# Learned estimates of DFT results for known or invented materials

We ran ML-r2SCAN+rVV10 on the AsOsS₄ homobilayer (remark: this method failed a lab check) and found that its energy per unit area required to separate the layers is 0.340 J/m2.
When the LiI(H₂O)₂ homobilayer is calculated with ML-r2SCAN+rVV10 (remark: this method failed a lab check), the energy per unit area required to separate the layers is 0.346 J/m2.
We ran ML-r2SCAN+rVV10 on the CuTeBr homobilayer (remark: this method failed a lab check) and found that its energy per unit area required to separate the layers is 0.318 J/m2.
We ran ML-r2SCAN+rVV10 on bilayer ScAsSe4 (remark: this method failed a lab check) and found that its energy per unit area required to separate the layers is 0.272 J/m2.